Cs2LiRhH6(01-13) surface (P-3m1) by ML-r²SCAN → ionization potential (IP) 4.0 eV
magnesium bromide(110) surface (P4_2/mnm) by ML-r²SCAN → ionization potential (IP) 7.5 eV
LiBe2AlS4 (Pmn21), (010) surface by ML-r²SCAN+rVV10 → ionization potential (IP) 6.6 eV
Ca3TeSe2(0001) surface (P6_3/mmc) by ML-r²SCAN+rVV10 → ionization potential (IP) 5.4 eV
Na2TiP2(120) surface (Ibam) by ML-r²SCAN → ionization potential (IP) 3.6 eV
Rb2As8Se13(20-1) surface (C2/m) by ML-r²SCAN → ionization potential (IP) 4.8 eV
Mg8SiAs6S5O2(110) surface (P2_1/c) by ML-r²SCAN+rVV10 → ionization potential (IP) 4.6 eV
Sn2Ta2O7(10-11) surface (P321) by ML-r²SCAN+rVV10 → ionization potential (IP) 6.0 eV